Approximate values from a learned model for possibly hypothetical materials (not simulated directly)

With ML-r²SCAN+U, we obtain for Li4V5O10 in P-1 (at 300 K) a κ<sub>L</sub> (isotopically pure) of 6.4 W m⁻¹ K⁻¹.
Calculations on Ag2ZnSnTe4 in I-4 (at 300 K) with ML-r²SCAN+rVV10 yield a κ<sub>L</sub> (isotopically pure) of 1.49 W m⁻¹ K⁻¹.
Calculations on Ga<sub>3</sub>S<sub>4</sub> in C2/m (temperature: 300) with ML-r²SCAN+rVV10 yield a Tr(κ<sub>L</sub>)/3 of the isotopically pure material at room temperature (BTE, r2SCAN functional) of 3.19 W m⁻¹ K⁻¹.
Calculations on YIn<sub>3</sub>S<sub>6</sub> in Pna2<sub>1</sub> with ML-r²SCAN+rVV10 yield a Tr(κ<sub>L</sub>)/3 of the isotopically pure material at room temperature (BTE, r2SCAN functional) of 1.11 W m⁻¹ K⁻¹.
Calculations on Gd2TiO5 in Cmcm with ML-r²SCAN yield a Tr(κ<sub>L</sub>)/3 of the isotopically pure material at room temperature (BTE, r2SCAN functional) of 5.0 W m⁻¹ K⁻¹.
Calculations on ErNiSb in F-43m (at 300 K) with ML-r²SCAN yield a κ<sub>L</sub> (isotopically pure) of 10.7 W m⁻¹ K⁻¹.
With ML-r²SCAN, we obtain for Li<sub>6</sub>Mg<sub>3</sub>Ga<sub>2</sub>Sn<sub>3</sub>F<sub>24</sub> in P-3m1 a Tr(κ<sub>L</sub>)/3 of the isotopically pure material at room temperature (BTE, r2SCAN functional) of 1.26 W m⁻¹ K⁻¹.
With ML-r²SCAN, we obtain for CoScTe in F-43m a Tr(κ<sub>L</sub>)/3 of the isotopically pure material at room temperature (BTE, r2SCAN functional) of 16.7 W m⁻¹ K⁻¹.
Calculations on Ba<sub>4</sub>FeN<sub>4</sub> in P-1 with ML-r²SCAN+rVV10 yield a Tr(κ<sub>L</sub>)/3 of the isotopically pure material at room temperature (BTE, r2SCAN functional) of 1.29 W m⁻¹ K⁻¹.
With ML-r²SCAN, we obtain for Sr<sub>2</sub>Pd<sub>3</sub>O<sub>8</sub> in P6<sub>3</sub>mc (at 300 K) a κ<sub>L</sub> (isotopically pure) of 6.8 W m⁻¹ K⁻¹.
Calculations on Mg<sub>4</sub>Zn<sub>4</sub>TeS<sub>7</sub> in F-43m (at 300 K) with ML-r²SCAN yield a κ<sub>L</sub> (isotopically pure) of 11.7 W m⁻¹ K⁻¹.
With ML-r²SCAN+U, we obtain for FrMnF4 in Imm2 (at 300 K) a κ<sub>L</sub> (isotopically pure) of 1.07 W m⁻¹ K⁻¹.
With ML-r²SCAN+rVV10, we obtain for BeAl<sub>2</sub>GeN<sub>4</sub> in Pc (temperature: 300) a Tr(κ<sub>L</sub>)/3 of the isotopically pure material at room temperature (BTE, r2SCAN functional) of 90 W m⁻¹ K⁻¹.
Calculations on YMgCrS<sub>4</sub> in Imma with ML-r²SCAN+rVV10 yield a Tr(κ<sub>L</sub>)/3 of the isotopically pure material at room temperature (BTE, r2SCAN functional) of 9.3 W m⁻¹ K⁻¹.
With ML-r²SCAN, we obtain for Sr<sub>8</sub>Ho<sub>3</sub>Ta<sub>4</sub>Nb<sub>3</sub>Ag<sub>4</sub>O<sub>32</sub> in P2<sub>1</sub>/c (at 300 K) a κ<sub>L</sub> (isotopically pure) of 1.39 W m⁻¹ K⁻¹.
Calculations on Sr<sub>3</sub>SnSe<sub>3</sub>S in R3m (temperature: 300) with ML-r²SCAN+rVV10 yield a Tr(κ<sub>L</sub>)/3 of the isotopically pure material at room temperature (BTE, r2SCAN functional) of 2.31 W m⁻¹ K⁻¹.
With ML-r²SCAN, we obtain for BaMg<sub>2</sub>P<sub>2</sub> in P-3m1 (at 300 K) a κ<sub>L</sub> (isotopically pure) of 6.8 W m⁻¹ K⁻¹.
Calculations on Ba<sub>5</sub>(AsO<sub>4</sub>)<sub>3</sub>Cl apatite (at 300 K) with ML-r²SCAN yield a κ<sub>L</sub> (isotopically pure) of 1.08 W m⁻¹ K⁻¹.
With ML-r²SCAN+rVV10, we obtain for Ca2PbAlF9 in P-1 (at 300 K) a κ<sub>L</sub> (isotopically pure) of 1.48 W m⁻¹ K⁻¹.
With ML-r²SCAN+U, we obtain for BaCo2(AsO4)2 in R-3 (at 300 K) a κ<sub>L</sub> (isotopically pure) of 2.89 W m⁻¹ K⁻¹.
Calculations on Ti<sub>7</sub>RuSi<sub>8</sub>O<sub>28</sub> in Cm (at 300 K) with ML-r²SCAN+U yield a κ<sub>L</sub> (isotopically pure) of 7.3 W m⁻¹ K⁻¹.
With ML-r²SCAN, we obtain for Al<sub>2</sub>MgMoO<sub>6</sub> in P2<sub>1</sub>/c (at 300 K) a κ<sub>L</sub> (isotopically pure) of 7.9 W m⁻¹ K⁻¹.
With ML-r²SCAN+rVV10, we obtain for Na<sub>2</sub>La<sub>6</sub>Ni<sub>3</sub>Sn<sub>3</sub>S<sub>21</sub> in Cmc2<sub>1</sub> (at 300 K) a κ<sub>L</sub> (isotopically pure) of 1.02 W m⁻¹ K⁻¹.
With ML-r²SCAN, we obtain for GdSc<sub>5</sub>In<sub>10</sub>O<sub>24</sub> in P-1 (at 300 K) a κ<sub>L</sub> (isotopically pure) of 6.8 W m⁻¹ K⁻¹.